# Predictions of a model fitted to DFT (not simulated directly)

a cubic PbTe(100)/hexagonal Dy(0001) stack, fit 2 was studied in ML-r²SCAN+rVV10 (remark: this method failed a lab check), where its work of separation equals 2.07 J/m2.

a monoclinic As2S3(010)/tetragonal BaTiO3(110) stack was studied in ML-r²SCAN+rVV10 (remark: this method failed a lab check), where its work of separation equals 0.51 J/m2.

a cubic InP(100)/MgVSe3(0001) (R-3) stack was studied in ML-r²SCAN+rVV10 (remark: this method failed a lab check), where its work of separation equals 0.80 J/m2.

Within ML-r²SCAN+rVV10, a hexagonal NbN(10-11)/cubic LaZn(110) stack (remark: this method failed a lab check) is found to have a work of separation of 2.93 J/m2.

Within ML-r²SCAN+rVV10, a cubic Co2FeGa(111)/tetragonal NbPd3(112) stack, fit 3 (remark: this method failed a lab check) is found to have a work of separation of 4.22 J/m2.

an orthorhombic Sr3Sn2O7(100)/cubic Ba2MgWO6(100) stack was studied in ML-r²SCAN+rVV10 (remark: this method failed a lab check), where its work of separation equals 2.86 J/m2.

Within ML-r²SCAN+rVV10, a cubic Ca2Ta2O7(100)/cubic In2O3(110) stack (remark: this method failed a lab check) is found to have a work of separation of 1.83 J/m2.

Within ML-r²SCAN+rVV10, P63/mmc V2AlC(0001) on Fd-3m Ge(111) (remark: this method failed a lab check) is found to have a work of separation of 3.43 J/m2.

P63/mcm Hf5Ge3(10-10) on P-3m1 ZrSe2(0001) was studied in ML-r²SCAN+rVV10 (remark: this method failed a lab check), where its work of separation equals 1.92 J/m2.

a cubic SrF2(110)/cubic ZnTe(110) stack was studied in ML-r²SCAN+rVV10 (remark: this method failed a lab check), where its work of separation equals 0.44 J/m2.

Within ML-r²SCAN+rVV10, P-62m Pd2Si(11-21) on Immm K2PtS2(001) (remark: this method failed a lab check) is found to have a work of separation of 0.58 J/m2.

Fm-3m NaI(100) on F-43m GaN(100) was studied in ML-r²SCAN+rVV10 (remark: this method failed a lab check), where its work of separation equals 0.91 J/m2.

Within ML-r²SCAN+rVV10, P63/mmc WS2(0001) on P-421m BaSe3(100) (remark: this method failed a lab check) is found to have a work of separation of 0.24 J/m2.

Within ML-r²SCAN+rVV10, a cubic LuS(100)/hexagonal Os(0001) stack (remark: this method failed a lab check) is found to have a work of separation of 2.93 J/m2.

Within ML-r²SCAN+rVV10, P42/nmc HfO2(100) on Fm-3m LiI(110) (remark: this method failed a lab check) is found to have a work of separation of 0.96 J/m2.

Within ML-r²SCAN+rVV10, a cubic ErAs(100)/orthorhombic CaPtO3(110) stack (remark: this method failed a lab check) is found to have a work of separation of 2.41 J/m2.

Within ML-r²SCAN+rVV10, Pm-3m Ni3Ge(110) on Pmn21 Cu3AsS4(010) (remark: this method failed a lab check) is found to have a work of separation of 2.87 J/m2.

Within ML-r²SCAN+rVV10, a hexagonal InGaO3(0001)/hexagonal ZnS(0001)B [4H polytype] stack (remark: this method failed a lab check) is found to have a work of separation of 1.03 J/m2.

Within ML-r²SCAN+rVV10, an orthorhombic NiSi(111)/hexagonal Hf(10-11) stack, fit 2 (remark: this method failed a lab check) is found to have a work of separation of 4.59 J/m2.

Within ML-r²SCAN+rVV10, P-3m1 MgCl2(0001) on P21/c TaON(100) (remark: this method failed a lab check) is found to have a work of separation of 0.24 J/m2.

R-3m KDyS2(10-11) on P-4m2 AlInAs2(100) [zincblende (110)] was studied in ML-r²SCAN+rVV10 (remark: this method failed a lab check), where its work of separation equals 0.57 J/m2.

Within ML-r²SCAN+rVV10, an orthorhombic MoO3(100)/tetragonal AlGaAs2(112) [zincblende (110)] stack (remark: this method failed a lab check) is found to have a work of separation of 0.64 J/m2.

Within ML-r²SCAN+rVV10, a tetragonal IrO2(110)/monoclinic Sr2Ru3O10(100) stack (remark: this method failed a lab check) is found to have a work of separation of 1.51 J/m2.

Within ML-r²SCAN+rVV10, a cubic Pt(111)/trigonal Ta2C(0001) stack (remark: this method failed a lab check) is found to have a work of separation of 6.27 J/m2.